Neural-network predictions for real and hypothetical materials.

With ML-r2SCAN+rVV10, we obtain for As3Ba3OV(011) [Pnma, No. 62] (from the bulk band edges) a VBM depth below vacuum of 3.4 eV.

With ML-r²SCAN, we obtain for a (02-21)-oriented surface of lanthanum heptatantalate (LaTa7O19) [P321, No. 150] (from the bulk band edges) a VBM depth below vacuum of 7.6 eV.

Calculations on O4Tm2Zn(100) [Pnma, No. 62] (from the bulk band edges) with ML-r²SCAN (remark: 4f levels left out) yield a VBM depth below vacuum of 5.9 eV.

Calculations on ordered Zn0.75Cd0.25O(001) [I-42m, No. 121] (from the bulk band edges) with ML-HSE yield a VBM depth below vacuum of 6.2 eV.

Calculations on BiO6PaTi(2-1-14) [P-31c, No. 163] (from the bulk band edges) with ML-HSE yield a VBM depth below vacuum of 6.6 eV.

Calculations on ordered CdIn2Si0.5Sn0.5P4(110) [I-42m, No. 121] (from the bulk band edges) with ML-r2SCAN+rVV10 yield a VBM depth below vacuum of 5.5 eV.

With ML-r²SCAN, we obtain for the (11-2) surface of AgZrVO5 [C2/c] (from the bulk band edges) a VBM depth below vacuum of 6.8 eV.

With ML-HSE, we obtain for AlBa2BiS5(130) [Cmc2_1, No. 36] (from the bulk band edges) a VBM depth below vacuum of 5.5 eV.

Calculations on Cu2F8Pd(110) [C2/m, No. 12] (from the bulk band edges) with ML-HSE yield a VBM depth below vacuum of 10.2 eV.

With ML-r2SCAN+U, we obtain for the (010) surface of Sr2CoSi2O7 [C2/c] (from the bulk band edges) a VBM depth below vacuum of 3.4 eV.

Calculations on the (10-11) surface of Ac6Tm6AtOsO24 [R-3] (from the bulk band edges) with ML-r²SCAN (remark: 4f levels left out) yield a VBM depth below vacuum of 4.8 eV.

With ML-r2SCAN+rVV10, we obtain for AgBiS4Si(10-2) [P2_1/c, No. 14] (from the bulk band edges) a VBM depth below vacuum of 5.9 eV.

Calculations on a (001)-oriented surface of lanthanum rhodate (LaRhO3) [Pnma, No. 62] (from the bulk band edges) with ML-r²SCAN yield a VBM depth below vacuum of 4.6 eV.

Calculations on the (111) surface of Mg5H6F4 [Amm2] (from the bulk band edges) with ML-r2SCAN+rVV10 yield a VBM depth below vacuum of 5.9 eV.

With ML-HSE, we obtain for ordered Sr0.5Ca0.5Te(111) [Pm-3n, No. 223] (from the bulk band edges) a VBM depth below vacuum of 4.5 eV.

Calculations on the (101) surface of CaV2O6 [P-1] (from the bulk band edges) with ML-r²SCAN yield a VBM depth below vacuum of 8.1 eV.

Calculations on GeLiSSe(111) [P2_1/c, No. 14] (from the bulk band edges) with ML-r2SCAN+rVV10 yield a VBM depth below vacuum of 5.8 eV.

Calculations on ordered K0.75Li0.25Ge(100) [Pnma, No. 62] (from the bulk band edges) with ML-r²SCAN yield a VBM depth below vacuum of 2.7 eV.

With ML-HSE, we obtain for the (103) surface of KNa2CrO4 [I-42m] (from the bulk band edges) a VBM depth below vacuum of 4.3 eV.

Calculations on CsMnO2(1-11) [P-1, No. 2] (from the bulk band edges) with ML-HSE yield a VBM depth below vacuum of 3.9 eV.

Calculations on Ag2HfMgS2Te2(100) [C2, No. 5] (from the bulk band edges) with ML-r2SCAN+rVV10 yield a VBM depth below vacuum of 5.3 eV.

Calculations on the (010) surface of Ba4Y2O7 [P21/c] (from the bulk band edges) with ML-HSE yield a VBM depth below vacuum of 4.1 eV.

Calculations on Nb3O9Sc(10-1) [C2/c, No. 15] (from the bulk band edges) with ML-HSE yield a VBM depth below vacuum of 9.4 eV.

With ML-r²SCAN, we obtain for a (001)-oriented surface of strontium peroxide (SrO2) [I4/mmm, No. 139] (from the bulk band edges) a VBM depth below vacuum of 5.1 eV.

Calculations on BaCr6Cu2O21(001) [P1, No. 1] (from the bulk band edges) with ML-HSE yield a VBM depth below vacuum of 9.2 eV.

With ML-r2SCAN+rVV10, we obtain for a (10-12)-oriented surface of tin disulfide (SnS2) [P6_3mc, No. 186] (from the bulk band edges) a VBM depth below vacuum of 6.9 eV.

With ML-HSE, we obtain for a (100)-oriented surface of magnesium germanium nitride (MgGeN2) [Pna2_1, No. 33] (from the bulk band edges) a VBM depth below vacuum of 6.3 eV.

Calculations on the (11-1) surface of HgF2 [P21/c] (from the bulk band edges) with ML-HSE yield a VBM depth below vacuum of 9.0 eV.

Calculations on AlC3N4(110) [Pmn2_1, No. 31] (from the bulk band edges) with ML-r²SCAN yield a VBM depth below vacuum of 6.2 eV.

With ML-r2SCAN+rVV10, we obtain for Li2SiTe4Zn(001) [I-42m, No. 121] (from the bulk band edges) a VBM depth below vacuum of 4.3 eV.

With ML-r²SCAN, we obtain for Ba3Bi4HgO10(01-12) [P3_121, No. 152] (from the bulk band edges) a VBM depth below vacuum of 4.7 eV.

Calculations on BaO5Sr2Ti(11-1) [C2/m, No. 12] (from the bulk band edges) with ML-HSE yield a VBM depth below vacuum of 4.8 eV.